# A fitted model's guesses for materials that may not exist (not calculations)

Compound	Space group	Case	Functional	Remark	Result
CoGa₂V	P4/mmm	-	ML-PBEsol	-	ρ(300 K) 15.8 μΩ·cm
GdInO₃	P6₃cm	-	ML-r2SCAN+rVV10, averaged at 300 K	-	average hole effective mass 3.6 m_0
amorphous Ga₃₉Ge₁₆Te₄₅	-	-	ML-r2SCAN with HSE06's shift	a learned potential made the glass; this method failed a lab check	predicted Tauc-plot optical bandgap 0.86 eV
AlMoNbTi	F-43m	-	ML-r²SCAN	-	incompressibility 174 GPa
K₂Zr₂O₅(C₂O₄)₂·2H₂O	P2₁/c	-	ML-HSE06	-	predicted VBM–CBM gap 5.85 eV
Na2Sc2SnSi5O16	P1	neutral O vacancy, O-rich	ML-r2SCAN+U	-	defect formation enthalpy ΔH_f 4.51 eV
SrO₂(001) [I4/mmm] on top of ThOTe(001) [P4/nmm]	-	-	ML-r2SCAN+rVV10	this method failed a lab check	work of separation (WoS) 0.32 J/m^2
Ag₂Cs₂Mg₃Pb₁₅Se₂₀	C2/m	-	ML-r2SCAN+rVV10	-	hole eff. mass 0.37 m_0
amorphous Ta₂O₅-ZrO₂-HfO₂ (34.5 mol% ZrO₂ and 27.6 mol% HfO₂, balance Ta₂O₅)	-	-	ML-r2SCAN with HSE06's shift	a learned potential made the glass; this method failed a lab check	predicted Tauc-plot optical bandgap 4.78 eV
Ga₂AsP(110) contacted by ScPd₂Ga	-	-	ML-r2SCAN with HSE06 band edges	this method failed a lab check	n-type SBH 0.96 eV
KNaP₆	P1	(010) surface	ML-r²SCAN	-	IP 3.96 eV
In0.25Ga0.75Sb/AlAs0.25Sb0.75 on InAs(001)	-	-	ML-HSE06+SOC	this method failed a lab check	band offset CBM(second layer) − CBM(first layer) 0.37 eV
AuIn7Te4Se16	I-4	-	ML-HSE06	-	predicted VBM–CBM gap 0.90 eV
Mo₃Ta₅	P4/mmm	-	ML-r²SCAN	-	incompressibility 231 GPa
AlN(000-1) contacted by YPd₃	-	-	ML-r²SCAN	-	γ_int 1.68 J/m^2
As₂MgSr₂	Cmc2₁	-	ML-GW (G0W0 from r2SCAN)	-	predicted VBM–CBM gap 2.27 eV
Pb(111)/Si₃N₄(10−10) (α-silicon nitride type)	-	-	ML-r2SCAN+rVV10 with HSE06 band edges	-	n-type SBH 4.06 eV
Os(0001)/scheelite-type SrMoO₄(001)	-	-	ML-r2SCAN+rVV10 with HSE06 band edges	-	n-type SBH 1.17 eV
Au2CuS	Fm-3m	(111) surface	an ML model of the study of adsorption in HSE06+D4 (starting from r2SCAN+rVV10's structures)	-	HSE06-D4 adsorption energy of CO -0.67 eV
RuScY₂	Imm2	Sc diffusing interstitially, path: the easiest	ML-r2SCAN on a learned potential's paths	-	migration energy barrier 0.45 eV
amorphous Si₀.₈₃Ta₀.₁₃Y₀.₀₄O₂.₀₄₅	-	-	ML-r²SCAN	a learned potential made the glass	form. energy -2.96 eV/atom
Cd₅Cu₅Ge₄S₁₄	Cc	-	ML-r²SCAN	without LO-TO splitting	highest phonon wavenumber at q = 0 (without LO–TO splitting) 384 cm⁻¹
Na(100) [Im-3m] on top of BaZrO₃(100) [Pm-3m], lattice match 2	-	-	ML-r2SCAN+rVV10	this method failed a lab check	work of separation (WoS) 0.80 J/m^2
MnCo4Sn6	I-42m	(31-2) surface	ML-r²SCAN	-	surface energy per unit area 1.06 J/m^2